{"compound": "AlSi3", "space_group": "Imma", "system": "(110) surface", "method": "ML-PBEsol", "surface energy per unit area [J m-2]": 1.08}
{"compound": "Tm-Mg-Ru compound Tm2Mg3Ru", "space_group": "#123", "system": "(1 0 0) slab", "method": "ML-RPBE", "Ead of H using RPBE [eV]": -0.57}
{"compound": "Sr-Pd-In compound Sr2PdIn7", "space_group": "#115", "method": "ML-r2SCAN", "heat of formation [eV/atom]": -0.47}
{"compound": "Ca9Cd2As10 (calcium cadmium arsenide)", "space_group": "#122", "method": "ML-r2SCAN", "high-frequency relative permittivity": 10.6}
{"compound": "Sr2MgCoO3 (strontium magnesium cobalt oxide)", "space_group": "#71", "method": "ML-r2SCAN", "shear modulus [GPa]": 60}
{"compound": "TmSc2Be3Al3Sn3O18", "space_group": "#33", "method": "ML-r2SCAN+U and HSE06", "ε(0)": 13.0}
{"compound": "ZnGaS2 (zinc gallium sulfide)", "space_group": "#122", "system": "Co_Zn center", "method": "ML-HSE06", "remark": "further charges may be stable", "(+/0) donor level above the valence band [eV]": 0.01}
{"compound": "CaPF5", "space_group": "P21/c", "method": "ML-r2SCAN", "predicted band gap [eV]": 5.59}
{"compound": "Ba-Zn-Al compound Ba2Zn3Al", "space_group": "#8", "method": "ML-r2SCAN", "shear modulus [GPa]": 13.7}
{"compound": "tin(100)/hafnium disulfide monolayer", "method": "ML-r2SCAN+rVV10", "unrelaxed work of adhesion [J m-2]": 0.40}
{"compound": "yttrium aluminium monoclinic (YAM)", "method": "ML-r2SCAN", "ε(0)": 13.2}
{"compound": "SnHfO3 (tin hafnium oxide)", "space_group": "#148", "system": "(0001) slab", "method": "ML-r2SCAN", "E_vac − E_VBM [eV]": 5.26}
{"compound": "Sr4V2O9 (strontium vanadium oxide)", "space_group": "#4", "system": "V–Sr antisite pair, charge: 0", "method": "ML-r2SCAN", "site-exchange energy for two neighboring atoms [eV]": 4.12}
{"compound": "Sc-Pt compound Sc5Pt3", "space_group": "#193", "method": "ML-r2SCAN", "predicted band gap [eV]": 0.00}
{"compound": "gadolinium diboride on SiGe(110)", "method": "ML-r2SCAN with HSE06 band edges", "remark": "this method failed a lab check; 4f levels left out", "Schottky barrier to the conduction band [eV]": 0.67}
{"compound": "NaGeAsTe", "space_group": "#29", "system": "(0 1 0) slab", "method": "ML-r2SCAN", "E_vac − E_VBM [eV]": 4.33}
{"compound": "Ba3NiRuOsO9", "space_group": "P-3m1", "system": "Ba and Os on each other's sites, charge: 0", "method": "ML-r2SCAN", "site-exchange energy for two neighboring atoms [eV]": 6.78}
{"compound": "V-Mn-Zn compound VMn2Zn5", "space_group": "#42", "method": "ML-r2SCAN", "heat of formation [eV/atom]": -0.09}
{"compound": "Pd3P on silicon(001)", "method": "ML-r2SCAN", "interfacial energy [J m-2]": 0.10}
{"compound": "lithium fluoride (100) with a V3Ge(110) overlayer", "method": "ML-r2SCAN+rVV10 with HSE06 band edges", "remark": "this method failed a lab check", "Schottky barrier to the conduction band [eV]": 4.38}
{"compound": "palladium(111)/potassium tantalate (110)", "method": "ML-r2SCAN+rVV10 with HSE06 band edges", "Schottky barrier to the conduction band [eV]": 0.19}
{"compound": "ordered NiGa0.5Al0.5", "space_group": "#123", "method": "ML-r2SCAN", "shear modulus [GPa]": 69}
{"compound": "Sc3Ir4H (scandium iridium hydride)", "space_group": "#123", "method": "ML-r2SCAN", "bulk modulus B0 [GPa]": 201}
{"compound": "P-1 Te3SeO8(001) on Cmcm InVO4(011)", "method": "ML-r2SCAN+rVV10", "remark": "this method failed a lab check", "work per unit area to separate the interface into two free surfaces [J m-2]": 0.54}
{"compound": "Ca5As4P4", "space_group": "#12", "system": "Pm_As center, under the most favorable growth conditions for the defect", "method": "ML-r2SCAN+rVV10 with HSE06 band edges", "remark": "further charges may be stable", "defect formation energy at mid-gap [eV]": 3.02}
{"compound": "InGaAs2(100) [zincblende (110)] with a hafnium digermanide (010) overlayer", "method": "ML-r2SCAN+rVV10 with HSE06 band edges", "remark": "this method failed a lab check", "Schottky barrier to the conduction band [eV]": 0.08}
{"compound": "Pd-Cu-Al compound PdCu4Al5", "space_group": "#123", "method": "ML-r2SCAN", "predicted band gap [eV]": 0.00}
{"compound": "Ba-Ir-Sn compound Ba2Ir2Sn", "space_group": "#15", "method": "ML-r2SCAN", "predicted band gap [eV]": 0.00}
{"compound": "amorphous SiO2/HfO2 gate stack with 75% Ti–25% Gd oxide dipole layer", "method": "ML-r2SCAN", "remark": "a learned potential made the glass; this method failed a lab check; the HfO2 is largely crystalline", "Vth shift [V]": -0.142}
{"compound": "In0.75Al0.25As/In0.875Al0.125P on InAs(110)", "method": "ML-HSE06+SOC", "remark": "this method failed a lab check", "conduction-band offset (In0.875Al0.125P minus In0.75Al0.25As) [eV]": 0.16}
{"compound": "monolayer HfSe2 on Ni(111)", "method": "ML-r2SCAN+rVV10", "unrelaxed work of adhesion [J m-2]": 1.13}
{"compound": "a-(Al2O3)0.228(CaO)0.359(P2O5)0.152(SiO2)0.262", "method": "ML-r2SCAN with HSE06's shift", "remark": "a learned potential made the glass; this method failed a lab check", "predicted Eg (Tauc) [eV]": 6.72}